Output of a DFT surrogate for materials that may not exist (not first-principles results).

| Formula | Symmetry | Method | Remark | Result |
|---|---|---|---|---|
| NbAlCa$_2$O$_6$ | R-3, no. 148 | ML-DFT (r2SCAN) | without LO-TO splitting | highest-frequency Γ mode without LO–TO splitting 854 cm-1 |
| YAs$_3$S$_6$(001) surface | P2$_1$/m, no. 11 | ML-r2SCAN+rVV10 | - | surface energy per unit area 0.21 J m⁻² |